Machine-learning estimates for materials that may not exist.

Calculations on Li5Zr3Ga6AuO19 (#82) with ML-r2SCAN+rVV10 yield an isotope-pure κ_ph at T = 300 K, averaged over directions (BTE, r2SCAN) of 4.3 W m⁻¹ K⁻¹. With ML-DFT (r2SCAN), we obtain for Gd18Zr3ZnCo2 (#14) a plasma frequency ω_p of 1.40 eV.